Values estimated by a neural network for known or invented materials (not first-principles results)

compound	theory	remark	work of separation [J/m²]
Mg(0001)/N-terminated MoN(11−20)	ML-r2SCAN+rVV10	this method failed a lab check	1.76
TiN(001)/O-terminated PtCoO2(0001)	ML-r2SCAN+rVV10	this method failed a lab check	2.96
Nb(110) on C-ended W2C(110) (ζ-Fe2N structure)	ML-r2SCAN+rVV10	this method failed a lab check	4.44
Zn(0001)/CoSi(001)	ML-r2SCAN+rVV10	this method failed a lab check	2.02
TiN(001) on CoSi(001) (FeSi structure)	ML-r2SCAN+rVV10	this method failed a lab check	2.02
CuAu(101) on GaPO4(01−12) (berlinite structure)	ML-r2SCAN+rVV10	this method failed a lab check	0.72
Al3Sc(111)/ZnWO4(010)	ML-r2SCAN+rVV10	this method failed a lab check	1.16
Fe(110)/N-terminated Ta2N(−12−11)	ML-r2SCAN+rVV10	this method failed a lab check	3.83
Os(0001) on TaN-ended TaN(0001) (ε-TaN structure)	ML-r2SCAN+rVV10	this method failed a lab check	2.98
Cu3Au(111)/Mg2SiO4(100)	ML-r2SCAN+rVV10	this method failed a lab check	0.91
Ag(111)/MoB2(10−14)	ML-r2SCAN+rVV10	this method failed a lab check	2.33
Sn(100)/Al2SiO5(001)	ML-r2SCAN+rVV10	this method failed a lab check	0.55
K(110)/CaZrO3(001)	ML-r2SCAN+rVV10	this method failed a lab check	0.41
Na(110)/Ta3N5(011)	ML-r2SCAN+rVV10	this method failed a lab check	1.04
Sn(100) on MgSiN2(010) (β-NaFeO2 structure)	ML-r2SCAN+rVV10	this method failed a lab check	0.94
Pb(001)/MgO(110)	ML-r2SCAN+rVV10	this method failed a lab check	0.79
Ce(111)/polar orthorhombic hafnia-type ZrO2(210)	ML-r2SCAN+rVV10	this method failed a lab check	1.78
Cu3Au(111)/MoC(10−10)	ML-r2SCAN+rVV10	this method failed a lab check	3.25
Sc(0001)/TiN(001)	ML-r2SCAN+rVV10	this method failed a lab check	2.79
Pt3Sn(111)/Ca-terminated CaTiO3(010)	ML-r2SCAN+rVV10	this method failed a lab check	1.08
Sr(001)/NaTaO3(010)	ML-r2SCAN+rVV10	this method failed a lab check	1.04
RuAl(110)/YTaO4(−111)	ML-r2SCAN+rVV10	this method failed a lab check	1.21
Pt3Sn(111)/ZrC(110)	ML-r2SCAN+rVV10	this method failed a lab check	3.86
Sn(100)/VSi-terminated V3Si(001)	ML-r2SCAN+rVV10	this method failed a lab check	2.53
Na(110)/B-terminated NbB2(0001)	ML-r2SCAN+rVV10	this method failed a lab check	2.08
Pb(001) on LaScO3(100) (orthorhombic perovskite structure)	ML-r2SCAN+rVV10	this method failed a lab check	0.55
Ir(001)/GaN(11−20)	ML-r2SCAN+rVV10	this method failed a lab check	2.86
Ag(001)/Ta2C(01−11)	ML-r2SCAN+rVV10	this method failed a lab check	2.50
RuAl(110)/BeAl2O4(100)	ML-r2SCAN+rVV10	this method failed a lab check	1.72
Ir(111)/C-terminated Ti3AlC(001)	ML-r2SCAN+rVV10	this method failed a lab check	4.88
Na(110)/C54-type TiSi2(111)	ML-r2SCAN+rVV10	this method failed a lab check	1.15
In(101) on RuO2(100) (rutile structure)	ML-r2SCAN+rVV10	this method failed a lab check	1.79